| Formula | Theory | ΔE_v (film relative to the substrate) [eV] |
|---|---|---|
| film of strontium titanate (110) on Cu2SiS3(010) | ML-r2SCAN+rVV10 with HSE06 band edges | -2.60 |